Approximate values from a learned model (not simulated directly)

| compound | space group | system | method | remark | result |
|---|---|---|---|---|---|
| orthorhombic YCuSeS | Pnma | paired Se-on-Y and Y-on-Se antisites, charge: 0 | ML-r2SCAN+rVV10 | - | defect formation energy E_form of a closely spaced antisite pair 5.27 eV |
| cubic ScPt₃ | Pm-3m | - | ML-PBEsol+SOC | - | electrical resistivity at 300 K 16.2 μΩ·cm |
| BiO₂ (100) (C2/c)/HfO₂ (100) (P4₂/nmc) heterojunction | - | - | ML-r2SCAN+rVV10 with HSE06 band edges | - | VBO (film − the substrate) 0.16 eV |
| junction between GaSb₀.₂₅As₀.₇₅ and Mg₀.₅₆₂₅Hg₀.₄₃₇₅S on a (001) In₀.₂₅Ga₀.₇₅As substrate | - | - | ML-HSE06+SOC | this method failed a lab check | CBO (second layer − the first layer) -0.38 eV |
| orthorhombic NdTaON₂ | Pnma | - | ML-DFT-HSE06 | 4f levels left out | predicted electronic band gap 1.83 eV |
| Pt2SnBi | P-6m2 | - | ML-DFT-r2SCAN | - | electrical resistivity at 300 K 12.7 μΩ·cm |
| junction between PbTiO₃ and LaIn₀.₅Al₀.₅O₃ on a (001) SrTiO₃ substrate | - | - | an ML model of a dielectric-dependent hybrid+SOC | this method failed a lab check | CBO (second layer − the first layer) 2.75 eV |
| monoclinic ordered Ba₀.₂Sr₀.₈Te | C2/m | vacancy on the Ba sublattice, defect formation energy minimized over growth conditions | ML-r2SCAN+rVV10 with HSE06 band edges | further charges may be stable | formation energy ΔE_f with the Fermi level at the center of the bandgap 0.99 eV |
| Pnma YF3(010) on P42/mnm TiO2(101) | - | - | ML-r2SCAN+rVV10 | this method failed a lab check | interface separation energy 1.15 J m-2 |
| Pt₃Sn (111)/Na₂O (110) (antifluorite structure) interface | - | - | ML-r2SCAN+rVV10 with HSE06 band edges | - | Φ_Bn 1.16 eV |
| tetragonal Fe₂ZrO₄ | I-4 | - | ML-DFT-r2SCAN | - | α_V/3 at 300 K 9.0 ×10⁻⁶ K⁻¹ |
| I4/mcm Pt3Ge(112) on C2/m As2Te3(001) | - | - | ML-r2SCAN+rVV10 | this method failed a lab check | interface separation energy 1.69 J m-2 |
| monoclinic CuInW₂O₈ | C2/c | N incorporated on the O sublattice | ML-DFT-HSE06 | further charges may be stable | (+1/0) defect level above the top of the valence band 0.01 eV |
| rhombohedral In₆MoO₁₂ | R-3 | V_O migration, ion charge: -2, path: the easiest | ML-HSE06 on a learned potential's paths | - | migration barrier E_m 0.87 eV |
| cubic Sc₁₉RuO₁₆(110) surface | Pm-3m | - | ML-DFT-r2SCAN | - | work function 2.80 eV |
| RaCa2Si3O9 | P-1 | (100) surface, from the bulk band edges | ML-DFT-HSE06 | - | E_vac − E_VBM 6.97 eV |